Machine-learning estimates, not calculations

| Compound | Symmetry | System | Theory | Remark | Result |
|---|---|---|---|---|---|
| wurtzite GaN | P63mc | W on Ga's site next to interstitial Na | surrogate HSE06 | shallow levels aren't counted | (3+/4+) level relative to the valence band maximum 0.73 eV |
| monoclinic IGZO | P2/m, monoclinic | (H_{i}–As_{Zn}) defect complex, ordered alloy phase | ML-estimated HSE06 | shallow levels aren't counted | (2+/3+) level relative to the valence band maximum 1.37 eV |
| 3C-SiC | F-43m | Ge on Si's site next to Ti on C's site | ML-HSE06 | shallow levels aren't counted | (+/2+) level relative to the valence band maximum 0.52 eV |
| hexagonal lanthanum(III) oxide | - | (Mn_{i}–C_{La}) defect complex | surrogate HSE06 | shallow levels aren't counted | (5+/6+) level relative to the valence band maximum 0.96 eV |
| m-hafnium dioxide | - | (Cu_{i}–W_{Hf}) defect complex | ML-HSE06 | shallow levels aren't counted | (2+/3+) level relative to the valence band maximum 2.59 eV |
| zinc-blende GaAs | F-43m | Mg on Ga's site next to W on Ga's site | ML-estimated HSE06 | shallow levels aren't counted | (+/2+) level relative to the valence band maximum 0.42 eV |
| α-aluminium oxide | - | (K_{i}–C_{O}) defect complex | surrogate HSE06 | shallow levels aren't counted | (4+/5+) level relative to the valence band maximum 1.19 eV |
| zinc-blende SiGe | F-43m, cubic | (Li_{i}–H_{i}) defect complex, ordered alloy phase | estimated HSE06 | shallow levels aren't counted | (0/2+) level relative to the valence band maximum 0 eV |
| rutile SnO2 | P42/mnm | As on O's site next to interstitial Cr | ML-predicted HSE06 | shallow levels aren't counted | (6+/8+) level relative to the valence band maximum 0.43 eV |
| diamond (carbon) | - | (Mn_{i}–H_{i}) defect complex | ML-HSE06 | shallow levels aren't counted | (0/+) level relative to the valence band maximum 3.32 eV |
| cubic cadmium telluride | - | (Mn_{i}–Cl_{i}) defect complex | ML-estimated HSE06 | shallow levels aren't counted | (+/2+) level relative to the valence band maximum 0.1 eV |
| monoclinic HZO | Pc, monoclinic | (H_{i}–In_{Zr}) defect complex, ordered alloy phase | ML-predicted HSE06 | shallow levels aren't counted | (2-/0) level relative to the valence band maximum 4.17 eV |
| cubic boron nitride | - | Be substitutional on B adjacent to a Zn substitutional on B | estimated HSE06 | shallow levels aren't counted | (2-/-) level relative to the valence band maximum 2.1 eV |
| wurtzite aluminum nitride | - | (N_{i}–Zn_{Al}) defect complex | ML-predicted HSE06 | shallow levels aren't counted | (4-/2-) level relative to the valence band maximum 5.42 eV |
| silicon-I | - | (Mn_{i}–H_{i}) defect complex | surrogate HSE06 | shallow levels aren't counted | (0/+) level relative to the valence band maximum 0.67 eV |
| zinc-blende ZnS | F-43m, cubic | (Ca_{Zn}–As_{Zn}) defect complex | ML-HSE06 | shallow levels aren't counted | (-/+) level relative to the valence band maximum 2.2 eV |
| orthorhombic disilicon dinitride oxide | Cmc2_1, orthorhombic | (Fe_{i}–C_{N}) defect complex | estimated HSE06 | shallow levels aren't counted | (+/2+) level relative to the valence band maximum 0.18 eV |
| bixbyite indium sesquioxide | - | (V_{O}–Cl_{O}) defect complex | ML-HSE06 | shallow levels aren't counted | (+/2+) level relative to the valence band maximum 2.42 eV |
| 2H-tungsten disulphide | - | (Se_{S}–Cl_{S}) defect complex | ML-predicted HSE06 | shallow levels aren't counted | (0/+) level relative to the valence band maximum 1.15 eV |
| monoclinic ZrO2 | P21/c | Sc on Zr's site next to Si on O's site | surrogate HSE06 | shallow levels aren't counted | (3-/2-) level relative to the valence band maximum 3.64 eV |
| cuprite dicopper oxide | - | (N_{i}–V_{Cu}) defect complex | estimated HSE06 | shallow levels aren't counted | (0/+) level relative to the valence band maximum 0.76 eV |
| CuAu-I ordered GaInAs2 | - | (Ge_{In}–F_{As}) defect complex, ordered alloy phase | surrogate HSE06 | shallow levels aren't counted | (-/+) level relative to the valence band maximum 0.59 eV |
| monoclinic gallia | - | (Ta_{Ga}–Re_{Ga}) defect complex | ML-predicted HSE06 | shallow levels aren't counted | (3+/4+) level relative to the valence band maximum 1.77 eV |
| rutile germanium oxide | P4_2/mnm, tetragonal | (C_{i}–Mo_{Ge}) defect complex | estimated HSE06 | shallow levels aren't counted | (+/2+) level relative to the valence band maximum 2.38 eV |